The accepted ML-estimated band-gap energy of SrGaB₃O₇ (space group Cmme, #67) is 6.98 eV.